Estimated by a model fitted to DFT

Compound, Symmetry, Case, Functional, Result
HfO2, -, "Au_int in the +2 charge state, polar orthorhombic", ML-HSE06, migration energy 1.84 eV
In2O3, -, "N interstitial, q = -1, bixbyite", surrogate HSE06, hopping barrier for long-range diffusion 1.99 eV
YOF, R-3m, "interstitial Bi in charge state +3, rhombohedral", ML-predicted r2SCAN, kinetic barrier to long-range diffusion 2.19 eV
BAs, F-43m, "Ti migration by the interstitial mechanism, zinc-blende, charge +2", surrogate HSE06, migration barrier 2.78 eV
ZrSiO4, I41/amd, "Te_O-V_O pair [-2], zircon-type", ML-predicted r2SCAN, diffusion barrier 4.39 eV
Al2O3, -, "P_i, q = +1, corundum", ML-r2SCAN, hopping barrier for long-range diffusion 1.94 eV
bixbyite Y2O3, -, interstitial N atom in charge state +3, ML-estimated r2SCAN, migration energy 0.99 eV
InGaZnO4, -, "interstitial B atoms in charge state +1, ordered crystalline", ML-predicted r2SCAN, migration barrier 1.26 eV
CdTe, -, "+1 state of Cr_i, zinc-blende", ML-estimated r2SCAN, hopping barrier for long-range diffusion 0.49 eV
Si2N2O, Cmc21, "C interstitial [-2], orthorhombic", ML-r2SCAN, energy barrier for diffusion (excluding formation) 2.12 eV
fluorite CaF2, -, +2 state of Ba interstitial, ML-estimated HSE06, activation energy for migration 2.37 eV
LaAlO3, -, "N interstitial carrying total charge +3, rhombohedral", ML-HSE06, long-range migration barrier 1.17 eV
SiC, P63mc, "Sn migration by the vacancy mechanism, 4H, on Si's site, paired with a vacancy of Si, charge +2", surrogate HSE06, hopping barrier for long-range diffusion 6.61 eV
C, -, "0 state of Ni substituting C and migrating via a C vacancy, diamond-cubic", ML-r2SCAN, hopping barrier for long-range diffusion 7.78 eV
ZnSe, F-43m, "interstitially diffusing Be in the +2 charge state, zinc-blende", ML-r2SCAN, kinetic barrier to long-range diffusion 0.65 eV
ordered zinc-blende Si0.5Ge0.5, -, "interstitial vanadium diffusion, q = +3", ML-predicted r2SCAN meta-GGA, migration barrier 1.27 eV